Estimated by a model fitted to DFT

Pm-3n Nb3Au(110) on R-3m RbLuSe2(0001) / surrogate r2SCAN+rVV10 (remark: this method failed a lab check: work of separation) / work of separation 0.47 J/m²
YSb(100) [Fm$\bar{3}$m]/AlN(10$\bar{1}$0) [P6$_3$mc] junction / surrogate r2SCAN+rVV10 (remark: this method failed a lab check: work of separation) / work of separation 1.03 J/m²
RuAl(110) on MoB(110) (α-MoB structure) / surrogate r2SCAN+rVV10 (remark: this method has passed no lab check, and failed one on pairs that react) / work of separation 4.1 J/m²
Pmmn Cu3Sn(100) on P-31m Ta2N(10-10) / surrogate r2SCAN+rVV10 / work of separation 3.13 J/m²
RbHoO$_2$(10$\bar{1}$4) [R$\bar{3}$m]/ThO$_2$(111) [Fm$\bar{3}$m] junction / surrogate r2SCAN+rVV10 / work of separation 0.88 J/m²
P63/mcm Mn5Ge3(10-10) on P-4m2 InGaSb2(100) [zincblende (110)] / surrogate r2SCAN+rVV10 (remark: this method failed a lab check: work of separation) / work of separation 1.32 J/m²
Pm(0001) [P6$_3$/mmc]/Ar(110) [Fm$\bar{3}$m] junction / surrogate r2SCAN+rVV10 (remark: this method failed a lab check: work of separation) / work of separation 0.25 J/m²
Fm-3m K2S(111) on P63/mmc SrIn2P2(0001) / surrogate r2SCAN+rVV10 / work of separation 0.53 J/m²
C2/m TiO(20-1) on F-43m CdSe(110) / surrogate r2SCAN+rVV10 (remark: this method failed a lab check: work of separation) / work of separation 1.16 J/m²
In$_4$Se$_3$(010) [Pnnm]/InP(110) [F$\bar{4}$3m] junction / surrogate r2SCAN+rVV10 / work of separation 0.5 J/m²
LaRh$_2$(100) [Fd$\bar{3}$m]/Ba$_2$OTe(001) [P4/nmm] junction / surrogate r2SCAN+rVV10 (remark: this method failed a lab check: work of separation) / work of separation 0.96 J/m²
interface between Pt(111) and tugarinovite-type MoO$_2$(100) / surrogate r2SCAN+rVV10 (remark: this method has passed no lab check, and failed one on pairs that react) / work of separation 1.63 J/m²
ZnV$_2$O$_6$(001) [C2/m]/Y$_2$SiO$_5$(20$\bar{1}$) [C2/c] junction / surrogate r2SCAN+rVV10 / work of separation 1.19 J/m²
Nb$_3$Sn(110) [Pm$\bar{3}$n]/ZrSi$_2$(001) [Cmcm] junction / surrogate r2SCAN+rVV10 / work of separation 4.25 J/m²
BaPd(111) [Cmcm]/Ca(100) [Fm$\bar{3}$m] junction / surrogate r2SCAN+rVV10 / work of separation 1.21 J/m²
BeO(11$\bar{2}$0) [P6$_3$mc]/MnTe(10$\bar{1}$0) [P6$_3$/mmc] junction / surrogate r2SCAN+rVV10 / work of separation 0.23 J/m²
BaNb$_2$O$_6$(021) [C222$_1$]/ZnSe(100) [F$\bar{4}$3m] junction / surrogate r2SCAN+rVV10 / work of separation 0.54 J/m²
interface between Pt(111) and rock salt-type VC(001) / surrogate r2SCAN+rVV10 (remark: this method has passed no lab check, and failed one on pairs that react) / work of separation 3.09 J/m²
Cu$_2$GeTe$_3$(101) [Imm2]/Hf$_3$AlN(001) [Cmcm] junction / surrogate r2SCAN+rVV10 / work of separation 2.17 J/m²
Si$_2$CN$_4$(100) [Aea2]/AgYTe$_2$(001) [P$\bar{4}$2$_1$m] junction / surrogate r2SCAN+rVV10 / work of separation 0.81 J/m²
Cu(100) [Fm$\bar{3}$m]/Mg$_3$Sb$_2$(0001) [P$\bar{3}$m1] junction / surrogate r2SCAN+rVV10 (remark: this method failed a lab check: work of separation) / work of separation 1.61 J/m²
MgCu$_2$(100) [Fd$\bar{3}$m]/PdHg(111) [P4/mmm] junction / surrogate r2SCAN+rVV10 / work of separation 2.73 J/m²
LaSn$_3$(110) [Pm$\bar{3}$m]/CuInS$_2$(110) [I$\bar{4}$2d] junction / surrogate r2SCAN+rVV10 (remark: this method failed a lab check: work of separation) / work of separation 1.09 J/m²
P4/nmm Ta2Se(001) on P63/mmc Cd(10-11) / surrogate r2SCAN+rVV10 / work of separation 0.63 J/m²